nickel ruthenium antimonide Ni3RuSb3 (Cc), (33-1) face | ML-r2SCAN+rVV10 | γ_surf 1.34 J/m²
intermetallic LuInFe2 (Cmcm), (021) face | ML-DFT-r2SCAN | γ_surf 1.40 J/m²